These notes report only estimates from a machine-learned model of what the named methods would give, not calculations or measurements. Some random noise has been added.

Within ML-predicted hybrid DFT (HSE06), the complex binding energy (neutral defects, positive means attraction) for a nearest-neighbor C_{W}–Mn_{W} pair in 2H-WSe2 comes to 1.2 eV.
The ML-predicted r2SCAN+rVV10 relaxed separation work for tetragonal zirconia-structured HfO2(001) covered first with 0.58 ML of sulfur and then with Ru(0001) (remark: this method failed a lab check: a work of adhesion's change between two substrates) is 0.39 J/m².
Note on the oxygen vacancy next to vanadium at an interstitial site in theta-Al2O3: binding energy (positive if they attract) (between neutral defects) with ML-predicted hybrid DFT (HSE06) is 3.9 eV.
ML-predicted DFT (r2SCAN) work of adhesion (energy per area to part the interface into relaxed surfaces, leaving the impurity where the energy is lower) for an interface holding hydrogen impurities at 9.8e14 cm⁻² between Ag(111) and TaN-ended Ta2N(11-21) (remark: not checked against measurements): 0.9 J/m².
For interstitial ruthenium at the interface of Si(111) with an overlayer of TiAl (L10) (remark: an idealized interface), the interface segregation energy expected from ML-predicted DFT (r2SCAN) is about -2.15 eV.
Question: For an overlayer of Sb(0001) on MoO2(010) with chlorine at a dose of 1.2e15 cm^-2 at the buried interface (remark: not checked against measurements), what is the relaxed interfacial work of separation in ML-predicted DFT (r2SCAN)? Answer: 0.8 J/m².
In this work, the segregation energy per atom (most stable interface position minus a position inside the semiconductor) for the Sn_Si substitutional defect located at the SiGe(001)/Na boundary (remark: an idealized interface) at the ML-predicted DFT (r2SCAN) level is about -0.1 eV.
Modelling a layer of Sn(100) on a substrate of C-ended WC(0001) with 9.1e14 atoms/cm² of oxygen sandwiched between them (remark: this method has passed no lab check, and failed one on pairs that react) with ML-predicted r2SCAN+rVV10, one finds that the film-substrate work of separation (including relaxation, with the impurity remaining on the surface where it is more stable) is about 1.3 J/m².
With exchange and correlation described by ML-predicted hybrid DFT (HSE06), the complex binding energy for neutral pair from neutral constituents (> 0 is attractive) for As on Se's site next to interstitial Mo in zinc-blende ZnSe (F-43m) is 2.93 eV.
Density functional theory with ML-predicted DFT (r2SCAN) puts the solute segregation energy (energy with the dopant at its preferred interface site less that with it in the semiconductor) for the nitrogen-on-Ge substitution placed at the Mo3Ge-on-Ge(001) interface (remark: an idealized interface) at about -2.3 eV.
